# Output of a DFT surrogate for materials that may not exist

With ML-r²SCAN, we obtain for HfMnRh2 (space group P4/mmm) a mean sound velocity v_m of 2.98 km/s.